Machine-learning estimates, not calculations

{"formula": "monoclinic HfO2", "case": "nearest-neighbour pair of W occupying one Hf site and the C-on-O substitution", "xc": "ML-HSE06", "binding energy in the neutral charge state [eV]": 3.41}